Predictions of a model fitted to DFT for possibly hypothetical materials.

ML-r2SCAN+rVV10 and r2SCAN predicts that orthorhombic Rb2Li2CeS4 (rubidium lithium cerium sulfide) (space group Pna21, #33) has an electron polaron stabilization energy of 197 meV.
ML-r²SCAN predicts that tetragonal SSe (space group P42/mbc, #135) has an electron Fröhlich coupling constant of 0.135.